A fitted model's guesses (not simulated directly).

With ML-r2SCAN+rVV10, we obtain for BiO2(100) [C2/c] on SrCaGe(001) [Pnma] (remark: this method failed a lab check) a work of separation of 2.59 J/m². With ML-r2SCAN+rVV10, we obtain for Ir(110) [Fm-3m] on Er2O2Se(0001) [P-3m1] (remark: this method failed a lab check) a work of separation of 1.96 J/m². Calculations on Fm-3m LaSb(100) on P63mc AlN(10-10), fit 3 with ML-r2SCAN+rVV10 (remark: this method failed a lab check) yield a work of separation of 1.08 J/m². With ML-r2SCAN+rVV10, we obtain for NaBr(100) [Fm-3m] on Si3N4(10-10) [P6_3/m] (remark: this method failed a lab check) a work of separation of 0.81 J/m². With ML-r2SCAN+rVV10, we obtain for P63/mmc Ta3AlC2(0001) on R-3m Ca2AsI(0001) (remark: this method failed a lab check) a work of separation of 0.76 J/m². Calculations on MnPS3(001) [C2/m] on CsPbBr3(010) [Pnma] with ML-r2SCAN+rVV10 (remark: this method failed a lab check) yield a work of separation of 0.24 J/m². With ML-r2SCAN+rVV10, we obtain for Pnma TiSi(001) on R-3m RbHoO2(10-14) (remark: this method failed a lab check) a work of separation of 1.16 J/m². With ML-r2SCAN+rVV10, we obtain for PbS(110) [Fm-3m] on Si3N4(11-20) [P6_3/m] (remark: this method failed a lab check) a work of separation of 1.68 J/m². With ML-r2SCAN+rVV10, we obtain for AuSn(0001) [P6_3/mmc] on RbLuSe2(0001) [R-3m] (remark: this method failed a lab check) a work of separation of 0.44 J/m². Calculations on WC(11-20) [P-6m2] on Pb3O4(100) [Pbam] with ML-r2SCAN+rVV10 (remark: this method failed a lab check) yield a work of separation of 2.92 J/m². With ML-r2SCAN+rVV10, we obtain for CsS(011) [Immm] on Lu(0001) [P6_3/mmc] (remark: this method failed a lab check) a work of separation of 1.50 J/m². Calculations on P63/mmc Cr2AlC(0001) on P212121 Ag2GeO3(011) with ML-r2SCAN+rVV10 (remark: this method failed a lab check) yield a work of separation of 3.37 J/m². Calculations on V(110) [Im-3m] on TiO(20-1) [C2/m] with ML-r2SCAN+rVV10 (remark: this method failed a lab check) yield a work of separation of 3.36 J/m². Calculations on VNi3(001) [I4/mmm] on Co2MnSn(100) [Fm-3m] with ML-r2SCAN+rVV10 (remark: this method failed a lab check) yield a work of separation of 5.78 J/m². Calculations on Cm ScAl3N4(010) [wurtzite (11-20)] on Fm-3m PtIn2(111) with ML-r2SCAN+rVV10 (remark: this method failed a lab check) yield a work of separation of 1.22 J/m². With ML-r2SCAN+rVV10, we obtain for Im-3m Na(100) on Pnma NiSi(001), fit 3 (remark: this method failed a lab check) a work of separation of 1.48 J/m².